These calculated values have been blurred a little, so none is exact

## β-Ga2O3, zirconium-chlorine pair (Zr_Ga–Cl_O)
approximate HSE06 results
remark: the host may rearrange around Cl_O–Zr_Ga(0); at or just beyond a band edge in HSE06
(2+/0) CTL above the VBM: 4.36 eV